Values estimated by a neural network for materials that may not exist (not first-principles results).

Pd-Al compound PdAl3 (Cmcm, no. 63), (112) face
functional: ML-GGA-PBEsol
vacuum work function: 4.3 eV

Sb(0001) on LaScO3(010) (orthorhombic perovskite structure)
functional: ML-r²SCAN+rVV10 with HSE06 band edges
Schottky barrier height for electrons: 2.9 eV

RbSn2Te3 (rubidium tin telluride) (Pnma, no. 62)
functional: ML-r²SCAN+rVV10
predicted band gap Eg: 0.0 eV

Zr3Ti2Al3 (P63/mcm), Ti and Zr on each other's sites, charge: 0
functional: ML-r²SCAN
formation energy of a close antisite pair: 0.4 eV

Ga2Ca3Si3O12 garnet
functional: ML-r²SCAN
ε(0): 9

CaAs (calcium arsenide) (P-62m, no. 189), vacancy on the As sublattice, Δμ at the growth limit of lowest defect ΔHf
functional: ML-r²SCAN+rVV10 with HSE06 band edges
remark: further charges may be stable
E_form (EF at midgap): 0.6 eV

Ce-In compound CeIn3 (Pm-3m, no. 221)
functional: ML-r²SCAN
resistivity ρ at 300 K: 19 micro-ohm cm

Li2ThTe3 (lithium thorium telluride) (Fddd, no. 70), neutral vacancy on the Te sublattice, Te-rich conditions
functional: ML-r²SCAN+rVV10
E_f: 3.8 eV

SrCaMn2Sb2O14 (P-3)
functional: ML-r²SCAN+U
mh: 7 m_e

DyCl3(021)/In2O3(100)
functional: ML-r²SCAN+rVV10 with HSE06 band edges
remark: 4f levels left out
valence band discontinuity ΔEv (positive if higher in DyCl3): 0.1 eV

amorphous SiO2/HfO2 with an oxide layer of 50% Be and 50% Sr, at 10.9×10¹⁴ cations/cm²
functional: ML-r²SCAN
remark: a learned potential made the glass; this method failed a lab check; the HfO2 is largely crystalline
Vth change: -0.66 V

(110) chalcopyrite MgGeSb2 surface, from the bulk band edges
functional: ML-HSE
ionization potential (IP): 4.9 eV

SrCa3Ni4(SeO4)8 (C2)
functional: ML-GGA-PBEsol
predicted band gap Eg: 1.7 eV

C12H12BISe2O3 (P-1)
functional: ML-r²SCAN+rVV10
electron band mass: 4 m_e

La4Rh3/Si(001) Schottky contact
functional: ML-r²SCAN with HSE06 band edges
remark: this method failed a lab check
Schottky barrier height for electrons: 0.2 eV

Ba2Rh3AuSb4 (barium rhodium gold antimonide) (P-4m2, no. 115)
functional: ML-r²SCAN
free-carrier plasma frequency: 4.0 eV

LaFe2Si (R-3m)
functional: ML-r²SCAN
free-carrier plasma frequency: 3.7 eV

Ce-Zn-Co-Au compound Ce8Zn3CoAu (Cm, no. 8)
functional: ML-r²SCAN
formation energy from the elements: -0.2 eV per atom

GaAl3N4 (gallium aluminum nitride) (Pm, no. 6), Si-for-Ga substitution
functional: ML-r²SCAN with HSE06 band edges
remark: further charges may be stable
(1+/0) donor level above the valence band: 4.9 eV

Ca2TiO4 (calcium titanium oxide) (Pnma, no. 62), Sm-for-Ca substitution
functional: ML-HSE
remark: further charges may be stable; 4f levels left out
(1+/0) donor level above the valence band: 4.8 eV

AgNb0.75Sb0.25O3/NaNbO3 on KTa0.25Nb0.75O3(001)
functional: an ML model of a dielectric-dependent hybrid with spin–orbit coupling
remark: this method failed a lab check
valence band discontinuity ΔEv (positive if higher in AgNb0.75Sb0.25O3): 0.4 eV

BiAl3Te3 (Cm)
functional: ML-r²SCAN and r²SCAN+rVV10
ε(0): 11

(110) Y12Ge6Mg surface (Im-3, no. 204)
functional: ML-RPBE
ΔE_ads(CO) at the RPBE level: -2.5 eV

Ba4Cu2Sc2O9 (barium copper scandium oxide) (Pmmm, no. 47)
functional: ML-r²SCAN
formation energy from the elements: -2.7 eV per atom